Machine-learning estimates for materials that may not exist:

Task: estimate the ML-r²SCAN+rVV10 result for the (10-1) surface plane of InRb3O3 [P21/c].
Answer: ionization potential 2.90 eV

Task: estimate the ML-DFT-r2SCAN result for the (100) surface plane of YGdCs2Te4 [I213].
Answer: ionization potential 4.15 eV

Q: What does ML-r²SCAN+rVV10 give for the (110) surface of AgZnGaTe3 [I-42d]?
A: The ionization potential is 5.39 eV.

Task: estimate the ML-r²SCAN+rVV10 result for the (110) surface plane of Y2GeO5 [P21/c].
Answer: ionization potential 6.67 eV